Rough figures, taken from calculations and perturbed at random.

The approximate HSE06 prediction for the metastable (0/-) thermodynamic transition level below the conduction band edge of Ga on Al's site next to Zr on Al's site in α-Al2O3 (R-3c) is about 1.7 eV.
The E$_{seg}$ at the most stable site obtained with approximate r2SCAN for Ti with Ta in solid solution (850 K) is about 0.12 eV.
Modelling a tin-for-indium substitution neighboring a zirconium-for-indium substitution in cubic indium oxide with approximate HSE06, one finds that the E$_{bind}$ (neutral defects, > 0 is attractive) is about -0.1 eV.
The approximate r2SCAN 3D migration energy barrier E$_{m}$ for diffusion of interstitial nitrogen in fcc silver is about 0.77 eV.
For a system consisting of I4/mcm strontium disulfide (112)/R$\bar{3}$ Ba$_{2}$BiSbO$_{6}$(11$\bar{2}$0), the approximate r²SCAN+rVV10 W$_{sep}$ is 1.58 J/m2.
Going by approximate HSE06, the E$_{bind}$ (neutral defects, > 0 is attractive) for a nitrogen-for-carbon substitution neighboring a phosphorus-for-carbon substitution in 4H-silicon carbide should be about 0.26 eV.
We consider a gallium contact to c-BN(110) (remark: this method failed its lab check), for which the approximate r²SCAN with HSE06 band edges hole barrier height is about 3.60 eV.
System: In for Si in plane 3 (site 4, with 1 Ti and 4 Si as neighbours) at a contact of amorphous Ti0.50Si0.50 on Si, sample 2; functional: approximate r²SCAN (VASP, relaxed); segregation energy relative to the bulk: -0.90 eV.
Based on approximate r2SCAN, the E$_{bind}$ ((Vac$_{\mathrm{O}}$–Vac$_{\mathrm{O}}$)[+] from Vac$_{\mathrm{O}}$[0] + Vac$_{\mathrm{O}}$[+], > 0 is attractive) for an oxygen vacancy defect neighboring an oxygen vacancy defect in sapphire (alumina) is estimated at about 0.74 eV.
The approximate r2SCAN result for the E$_{mig}$ along [0 1 0] of vacancy-assisted diffusion of substitutional scandium on gallium sites in β-gallium oxide (triply negative) (remark: r2SCAN's barrier changed by -0.47 eV from the smaller supercell to the larger, so it may not be converged in the cell's size) is 1.6 eV.
The ΔE$_{v}$ (Si$_{0.75}$Ge$_{0.21875}$Sn$_{0.03125}$ relative to Si) for a Si$_{0.75}$Ge$_{0.21875}$Sn$_{0.03125}$/silicon heterostructure, coherently strained to (001)-oriented Si, according to approximate HSE06 + SOC, is 0.2 eV.
The short answer is that the approximate r²SCAN+rVV10 with HSE06 band edges ΔE$_{v}$ (KPrS$_{2}$ relative to SnO$_{2}$) for the R$\bar{3}$m KPrS$_{2}$(10$\bar{1}$4)/P4$_{2}$/mnm tin dioxide (101) heterojunction (remark: 4f levels left out) is 1.89 eV.
Estimated (+/0) thermodynamic transition level above the valence band edge for a substitutional palladium atom neighboring hydrogen at an interstitial site in diamond cubic silicon (approximate r2SCAN): 0.08 eV.
